Q: What does ML-r2SCAN meta-GGA give for CsTh6Al7Ge2Si9 (Amm2)?
A: The estimated energy gap is 0.00 eV.

Q: What does ML-r2SCAN+rVV10 with HSE06 band edges give for ML InSe on an As(01-12) electrode (remark: this method failed a lab check)?
A: The barrier height Φ_Bn is 0.43 eV.

Task: estimate the ML-HSE06 on a learned potential's paths result for O vacancy (Vac_O) diffusion in O16Sr2Zr7 (R-3) (ion charge: -2, path: the easiest).
Answer: migration energy ΔE_m 0.90 eV

Task: estimate the ML-r2SCAN+rVV10 result for a film of Ga(010) on C-terminated WC(0001) (remark: this method failed a lab check).
Answer: work of interfacial separation per unit area 3.90 J/m2

Q: What does ML-r2SCAN+rVV10 with HSE06 band edges give for the P6_3/mmc Nb4AlC3(0001)/Fm-3m CeO2(111) interface (remark: this method failed a lab check)?
A: The barrier height Φ_Bn is 0.74 eV.

Task: estimate the ML model of a dielectric-dependent hybrid with spin–orbit coupling result for the β-Al1.5Ga0.5O3/β-Al1.25Ga0.75O3 heterojunction, pseudomorphic on β-In0.5Ga1.5O3(−201) (remark: this method failed a lab check).
Answer: barrier height for holes going from β-Al1.5Ga0.5O3 to β-Al1.25Ga0.75O3 -0.07 eV

Task: estimate the ML-r2SCAN meta-GGA result for BiLa2Au2 (P4/mbm).
Answer: enthalpy of formation -0.97 eV/atom

Task: estimate the ML-r2SCAN meta-GGA result for the (100) surface of ReIn4 (Imma).
Answer: DFT-r2SCAN adsorption energy of atomic chlorine -1.38 eV

Q: What does ML-r2SCAN meta-GGA give for Ag5Bi6Sc5 (Amm2)?
A: The enthalpy of formation is -0.40 eV/atom.

Q: What does ML-DFT (PBEsol) give for In2MoPdTa8 (011) (Cccm)?
A: The E_surf is 2.30 J/m2.

Task: estimate the ML-r2SCAN+D3 result for amorphous Ga21Si5Se74 (remark: a learned potential made the glass).
Answer: ΔE_f -0.30 eV/atom

Task: estimate the ML-r2SCAN with HSE06 band edges result for an ErAu2 contact on H-terminated diamond(111) (remark: this method failed a lab check; 4f levels left out).
Answer: barrier height Φ_Bn 4.37 eV